Approximate values: calculated results with some random noise added.

Here the Schottky barrier to the valence band for amorphous hafnium oxide covered by crystalline AgZr (remark: a learned potential made the glass; doubtful) is given by approximate r2SCAN with HSE06 band edges as 4.42 eV.
Evaluating the separation work for Pnma P2O5(100) on Pnna GeAsSe(001) with approximate r2SCAN+rVV10 gives about 0.48 J/m2.
Approximate HSE predicts the pair binding energy for Fermi level in the middle of the gap (positive if bound) for the (Hf_{Al} + La_{Al}) complex in alpha-Al2O3 to be 0.76 eV.
We report the approximate PBE0 (3-/5-) transition level above the valence band for C on Al's site next to interstitial O in α-Al2O3 (R-3c) (remark: some electrons of C_Al–O_i(-5) may be the host's own; C_Al–O_i(-5) may not be converged) as 7.27 eV.
Approximate r²SCAN puts the E(d = 4.47 Å) − E(nearest pair) for q = -3 (lowest found) for the (C_{O} + Ga_{Zr}) complex in monoclinic ZrO2 (P21/c) at about 0.78 eV.
At the approximate PBE0 level, the (+/0) donor level above the valence band for the (Vac_{O} + Vac_{O}) complex in HfZrO4 (Pc, an ordered alloy) is 4.3 eV.
Property: energy difference ΔE (Si site in the 2nd Si0.75Ge0.25 atomic plane minus main interfacial site); system: Si0.75Ge0.25 on (110) Si with Mg substitution for either Ge or Si at the interface (1.19×10¹⁴ per cm²) (remark: another sort of site lies lower; the alloy is an ordered stand-in); approximate r²SCAN value: about -0.02 eV.
Note that the approximate PBE0 (+/0) donor level above the valence band for the (N_{O} + Sn_{In}) complex in InGaZnO4 (P2/m, an ordered alloy) is about 1.08 eV.
For interstitial vanadium diffusion in rutile TiO2 (net charge +5) (remark: In r2SCAN a form with the displaced host atom further from the guest, or the host further rearranged, lies up to 0.3 eV below the lowest compact form), approximate r²SCAN gives the migration barrier along [0 0 1] as 0.46 eV.
